Surrogate-model predictions

[surrogate HSE06] monoclinic HfO2 [P21/c], substitutional Ba on the Hf site and Ag on the Hf sublattice side by side: fixed-charge binding energy for Ag_Hf(-1) + Ba_Hf(-2) → Ag_Hf–Ba_Hf(-3) = 0.99 eV
[estimated HSE06] silicon, P-on-Si substitution directly beside one Fe atom in an interstitial position: fixed-charge binding energy (q = 0) = 0.01 eV